Surrogate-model predictions for materials that may not exist (not first-principles results)

When a β-(Al$_{x}$Ga$_{1-x}$)$_{2}$O$_{3}$ (x = 0.75)/β-Al$_{1.25}$In$_{0.25}$Ga$_{0.5}$O$_{3}$ heterostructure, pseudomorphic on β-Al$_{0.5}$Ga$_{1.5}$O$_{3}$($\bar{2}$01) is calculated with an ML model of a dielectric-dependent hybrid+SOC (remark: this method failed a lab check), the ΔE$_{c}$ (second layer relative to the first layer) is -0.47 eV.

When a SrSnO$_{3}$/BaSn$_{x}$Ti$_{1-x}$O$_{3}$ (x = 0.25) heterostructure, pseudomorphic on LaScO$_{3}$(001) is calculated with an ML model of a dielectric-dependent hybrid+SOC (remark: this method failed a lab check), the ΔE$_{c}$ (second layer relative to the first layer) is -0.17 eV.